Estimates for ideal, clean interfaces

According to ML-r2SCAN+rVV10, Fd-3m MgCu2(111) deposited on Fm-3m GeTe(100) (remark: this method failed a lab check: work of separation) has an interface separation energy of 1.66 J m⁻².
At the ML-r2SCAN+rVV10 level, Pm-3m BaNbO3(110) on P-62m Pd2Ge(10-10) shows an interface separation energy of 1.43 J m⁻².
According to ML-r2SCAN+rVV10, Cmcm HfGe2(010) on Pbam PbZrO3(001) (remark: this method failed a lab check: work of separation) has an interface separation energy of 1.49 J m⁻².
At the ML-r2SCAN+rVV10 level, Fd-3m LaPt2(111) on Cmcm Pd3Te2(010) shows an interface separation energy of 2.63 J m⁻².
At the ML-r2SCAN+rVV10 level, Pm-3m ZrRu(100) on Pnnm Zr2Se(010) shows an interface separation energy of 4.13 J m⁻².
According to ML-r2SCAN+rVV10, Fm-3m ScN(100) on I4/mmm Ca4Bi2O(001) has an interface separation energy of 0.69 J m⁻².
At the ML-r2SCAN+rVV10 level, Fd-3m MgCu2(111) deposited on I4/mmm VNi3(101) shows an interface separation energy of 3.96 J m⁻².
According to ML-r2SCAN+rVV10, R-3c LaCuO3(10-14) deposited on I-42m V3S(100) has an interface separation energy of 4.53 J m⁻².
At the ML-r2SCAN+rVV10 level, P21/c Co2Al9(001) deposited on F-43m AlSb(100) (remark: this method failed a lab check: work of separation) shows an interface separation energy of 2.34 J m⁻².
At the ML-r2SCAN+rVV10 level, Fd-3m LaNi2(110) deposited on F-43m ZnTe(110) (remark: this method failed a lab check: work of separation) shows an interface separation energy of 1.8 J m⁻².
According to ML-r2SCAN+rVV10, P63/mmc Ti3AlC2(0001) deposited on P4/nmm BaHBr(001) (remark: this method failed a lab check: work of separation) has an interface separation energy of 0.8 J m⁻².
According to ML-r2SCAN+rVV10, I4/mcm CoSn2(110) deposited on Fm-3m ScSe(100) has an interface separation energy of 1.22 J m⁻².
At the ML-r2SCAN+rVV10 level, P-3m1 NiTe2(0001) on Fm-3m SrTe(100) (remark: this method failed a lab check: work of separation) shows an interface separation energy of 0.43 J m⁻².
According to ML-r2SCAN+rVV10, Cmcm YGe3(010) on P42/mnm MgH2(110) (remark: this method failed a lab check: work of separation) has an interface separation energy of 1.24 J m⁻².
According to ML-r2SCAN+rVV10, P4/nmm LaSF(001) deposited on Pnma AlO2H(100) has an interface separation energy of 0.34 J m⁻².
At the ML-r2SCAN+rVV10 level, Fd-3m Ti2C(100) deposited on Pm-3m Cu3Au(100) shows an interface separation energy of 3.23 J m⁻².